Estimates for ideal, clean interfaces

Within estimated r2SCAN+rVV10, SrSn(001) on LiBr(110) (remark: this method failed a lab check: work of separation) is found to have a work of separation of 0.41 J/m². Within estimated r2SCAN+rVV10, I4/mcm Ta5Si3(211) on Pnnm Ti2Se(100) is found to have a work of separation of 3.43 J/m². Within estimated r2SCAN+rVV10, TbMg(100) on Si(100) (remark: this method failed a lab check: work of separation) is found to have a work of separation of 3.54 J/m². Within estimated r2SCAN+rVV10, Mo5Si3(110) on Co2B(101) is found to have a work of separation of 4.88 J/m². NdSb(100) on Rh2P(100) was studied in estimated r2SCAN+rVV10, where its work of separation equals 2.86 J/m². Within estimated r2SCAN+rVV10, ZrMo2(110) on Si2N2O(110) (remark: this method failed a lab check: work of separation) is found to have a work of separation of 2.76 J/m². Within estimated r2SCAN+rVV10, Al(001)/TaN-terminated TaN(11−21) (ε-TaN structure) (remark: this method has passed no lab check, and failed one on pairs that react) is found to have a work of separation of 2.49 J/m². Immm V3B4(112) on P6/mmm YSi2(11-20) was studied in estimated r2SCAN+rVV10, where its work of separation equals 2.61 J/m². Within estimated r2SCAN+rVV10, F-43m ScPtSb(110) on Fm-3m Mg2Si(110) is found to have a work of separation of 2.1 J/m². Within estimated r2SCAN+rVV10, AlB2(0001) on SrTa2O6(001) (remark: this method failed a lab check: work of separation) is found to have a work of separation of 1.24 J/m². Na(100) on Zn2SnO4(010) [spinel (110)] was studied in estimated r2SCAN+rVV10 (remark: this method failed a lab check: work of separation), where its work of separation equals 2.5 J/m². GaAs(110) on CaGeN2(110) was studied in estimated r2SCAN+rVV10, where its work of separation equals 0.7 J/m². Within estimated r2SCAN+rVV10, Lu2WO6(001) on ZrSe3(001) is found to have a work of separation of 0.4 J/m². YNi2(100) on LiBr(100) was studied in estimated r2SCAN+rVV10 (remark: this method failed a lab check: work of separation), where its work of separation equals 0.5 J/m². CaGeN2(110) on BaSi2O5(100) was studied in estimated r2SCAN+rVV10, where its work of separation equals 0.69 J/m². ScGe(111) on FeAl6(100) was studied in estimated r2SCAN+rVV10, where its work of separation equals 1.98 J/m².